Q: What does ML-r²SCAN with HSE06 band edges give for a F_O center in ordered Ge₀.₂₅Si₀.₇₅O₂ (P3₂21, #154) (in the growth regime where the defect forms most readily) (remark: further charges may be stable)?
A: The formation energy with Fermi level in mid gap is 1.33 eV.

Q: What does ML-HSE06 + spin-orbit coupling give for the junction between Ga₀.₅Al₀.₅N and In₀.₂₅Al₀.₆₂₅Ga₀.₁₂₅N, strained to GaN (0001) (remark: this method failed a lab check)?
A: The electron barrier from the first layer into the second is -0.61 eV.

Q: What does ML-DFT-r2SCAN give for SrVAsO₆ (P3̄1c, #163)?
A: The electronic permittivity is 4.46.

Q: What does ML-DFT-r2SCAN give for the (011) surface of Sr2CoRh2 (Immm)?
A: The surface energy is 0.87 J/m².

Q: What does ML-DFT-r2SCAN give for CdSn₃BiSbSe₁₁ (R3̄, #148)?
A: The estimated band gap is 0.28 eV.

Q: What does ML-r²SCAN+rVV10 give for Ba₂OTe(001) (P4/nmm) deposited on Bi₂O₂Se(103) (I4/mmm) (remark: this method failed a lab check)?
A: The work of separation is 0.58 J/m².

Q: What does ML-DFT-r2SCAN give for Nb14Cu8B15Ir2Ru35 (C2/m)?
A: The energy of formation is -0.41 eV per atom.

Q: What does ML-r²SCAN+rVV10 give for PtCoO₂(011̄2) (R3̄m) deposited on C(111) (Fd3̄m), fit 3 (remark: this method failed a lab check)?
A: The work of separation is 3.91 J/m².

Q: What does ML-DFT-r2SCAN give for tetragonal double perovskite strontium zinc tungstate?
A: The mean electron mass is 2.15 electron masses.

Task: estimate the ML-DFT-HSE06 result for Sr2Pb2NaFeO6 (C2/c).
Answer: estimated band gap 2.94 eV

Task: estimate the ML-r²SCAN+rVV10 result for Ga(010) on Ni2Si(101) (Co2Si structure) (remark: this method failed a lab check).
Answer: work of separation 2.74 J/m²

Task: estimate the ML-DFT-HSE06 result for Ti4CBi2 (I4/mmm).
Answer: estimated band gap 0.00 eV